# Output of a DFT surrogate for real and hypothetical materials (not simulated directly)

When Zr5TaNi6 (Amm2) is calculated with ML-r2SCAN, the resistivity–mean free path product (ρλ) is 18.1 ×10⁻¹⁶ Ω m².
We ran ML-r2SCAN on Ce₃NSe₂ (#70) and found that its stiffness coefficient c66 is 43.1 GPa.
When Ca2Ac8TlSe10S (I4/m) is calculated with ML-r2SCAN+rVV10, the Debye temperature is 217 K.
When Cu₂FeInS₄ (#121) is calculated with ML-r2SCAN, the optical refractive index is 3.41.